Estimates from a network trained on simulations for real and hypothetical materials

β-AlIn0.5Ga0.5O3/β-Al0.5Ga1.5O3 on β-Al0.5In0.25Ga1.25O3(010) by an ML model of a dielectric-dependent hybrid + spin-orbit coupling (remark: this method failed a lab check) => valence band offset ΔEv (positive if lower in the second layer) -0.13 eV
β-(AlxGa1−x)2O3 (x = 0.25)–β-(AlxGa1−x)2O3 (x = 0.625) heterointerface, pseudomorphic on β-In0.25Ga1.75O3(001) by an ML model of a dielectric-dependent hybrid + spin-orbit coupling (remark: this method failed a lab check) => valence band offset ΔEv (positive if lower in the second layer) 0.23 eV
β-AlxIn1−xGaO3 (x = 0.5)–β-AlInxGa1−xO3 (x = 0.25) heterointerface, pseudomorphic on β-Ga2O3(−201) by an ML model of a dielectric-dependent hybrid + spin-orbit coupling (remark: this method failed a lab check) => valence band offset ΔEv (positive if lower in the second layer) 0.47 eV
KxNa1−xNbO3 (x = 0.5)–LaScO3 heterointerface, pseudomorphic on BaSn0.5Ti0.5O3(001) by an ML model of a dielectric-dependent hybrid + spin-orbit coupling (remark: this method failed a lab check) => valence band offset ΔEv (positive if lower in the second layer) 0.24 eV
β-Ga2O3–β-(AlxGa1−x)2O3 (x = 0.125) heterointerface, pseudomorphic on β-AlGaO3(−201) by an ML model of a dielectric-dependent hybrid + spin-orbit coupling (remark: this method failed a lab check) => valence band offset ΔEv (positive if lower in the second layer) 0.03 eV
LaGaxY1−xO3 (x = 0.5)–K0.5Na0.5Ta0.25Nb0.75O3 heterointerface, pseudomorphic on LaScO3(001) by an ML model of a dielectric-dependent hybrid + spin-orbit coupling (remark: this method failed a lab check) => valence band offset ΔEv (positive if lower in the second layer) -0.27 eV
La0.5Y0.5Al0.5In0.5O3–NaSbO3 heterointerface, pseudomorphic on SrGeO3(001) by an ML model of a dielectric-dependent hybrid + spin-orbit coupling (remark: this method failed a lab check) => valence band offset ΔEv (positive if lower in the second layer) 0.89 eV
SrHfxTi1−xO3 (x = 0.25)–KTaxSb1−xO3 (x = 0.75) heterointerface, pseudomorphic on Ba0.5Pb0.5TiO3(001) by an ML model of a dielectric-dependent hybrid + spin-orbit coupling (remark: this method failed a lab check) => valence band offset ΔEv (positive if lower in the second layer) 0.45 eV